Task: estimate the ML-r²SCAN on a learned potential's paths result for rubidium vacancy (V_Rb) diffusion in Rb2Hg3Bi2S3O9F4 (C2/m) (ion charge: 1, path: the easiest).
Answer: migration barrier 0.90 eV